Estimates for ideal, clean interfaces

estimated r²SCAN+rVV10 run on TaN(11-20) (P-62m)/monoclinic SrGa4O7(100) interface (remark: this method failed a lab check: work of separation) finished: W_sep = 1.9 J/m^2